ML estimates for real and hypothetical materials

La2Ni3 contact on c-BN(110)
functional: ML-r2SCAN with HSE06 band edges
remark: this method failed a lab check
barrier height Φ_Bn: 2.3 eV

TiZn3 on β-Ga2O3(001)
functional: ML-r2SCAN with HSE06 band edges
remark: this method failed a lab check
barrier height Φ_Bn: 0.0 eV

NbRh3 contact on Ge(110)
functional: ML-r2SCAN with HSE06 band edges
remark: this method failed a lab check
barrier height Φ_Bn: 0.6 eV

TiGa3 contact on GaN(10-10)
functional: ML-r2SCAN with HSE06 band edges
remark: this method failed a lab check
barrier height Φ_Bn: 0.6 eV

PdSb2 on Si(111), with segregated Cl
functional: ML-r2SCAN with HSE06 band edges
remark: this method failed a lab check
barrier height Φ_Bn: 0.6 eV

Ti3Ga contact on Ga2AsP(110)
functional: ML-r2SCAN with HSE06 band edges
remark: this method failed a lab check
barrier height Φ_Bn: 0.9 eV

Hf5Si3 on Si(001), with segregated Se
functional: ML-r2SCAN with HSE06 band edges
remark: this method failed a lab check
barrier height Φ_Bn: 0.3 eV

Ti2Cu3 contact on CdTe(001)
functional: ML-r2SCAN with HSE06 band edges
remark: this method failed a lab check
barrier height Φ_Bn: 0.3 eV

Mo contact on 4H-SiC(000-1)
functional: ML-r2SCAN with HSE06 band edges
remark: this method failed a lab check
barrier height Φ_Bn: 1.3 eV

EuSi2 on GaN(000-1)
functional: ML-r2SCAN with HSE06 band edges
remark: this method failed a lab check
barrier height Φ_Bn: 0.7 eV

Nb3In contact on AlN(000-1)
functional: ML-r2SCAN with HSE06 band edges
remark: this method failed a lab check
barrier height Φ_Bn: 1.9 eV

WN on ZnO(0001)
functional: ML-r2SCAN with HSE06 band edges
remark: this method failed a lab check
barrier height Φ_Bn: -0.6 eV

TiGa3 on AlGaN2(10-10)
functional: ML-r2SCAN with HSE06 band edges
remark: this method failed a lab check
barrier height Φ_Bn: 1.4 eV

Ag3Sb on AlN(0001)
functional: ML-r2SCAN with HSE06 band edges
remark: this method failed a lab check
barrier height Φ_Bn: 2.0 eV

Nb6C5 on Si(110), with segregated In
functional: ML-r2SCAN with HSE06 band edges
remark: this method failed a lab check
barrier height Φ_Bn: 0.4 eV

NbIr contact on β-Ga2O3(100)
functional: ML-r2SCAN with HSE06 band edges
remark: this method failed a lab check
barrier height Φ_Bn: 0.3 eV